Machine-learning estimates, not calculations

{"compound": "sapphire (Al2O3)", "system": "Fe on the Al site complexed with an O monovacancy", "method": "ML-estimated HSE06", "pair binding energy ((Fe_Al-V_O) (q = +3) from Fe_Al (q = +1) + V_O (q = +2), positive means attraction) [eV]": -0.53}
{"compound": "NiSi2", "space_group": "Fm-3m", "system": "W migration by the vacancy mechanism, fluorite-type, on Si's site, paired with a vacancy of Si", "method": "ML-predicted r2SCAN", "migration barrier [eV]": 2.01}
{"compound": "cubic GaSb", "system": "O on the Sb site complexed with Zr on the Ga site", "method": "surrogate HSE06", "remark": "shallow levels aren't counted", "(+2/0) charge transition level above the VBM [eV]": 0.05}
{"compound": "β-Ga2O3", "space_group": "C2/m, no. 12", "system": "Fe on the Ga site complexed with Si on the Ga site", "method": "estimated HSE06", "pair binding energy ((Fe_Ga-Si_Ga) (q = 0) from Fe_Ga (q = -1) + Si_Ga (q = +1), positive means attraction) [eV]": 0.47}